Rough figures, taken from calculations and perturbed at random

α-quartz germanium dioxide (No. 152), Hf_Ge-V_O
functional: approximate hybrid DFT (HSE06)
transition level below conduction band (+2/0): 1.73 eV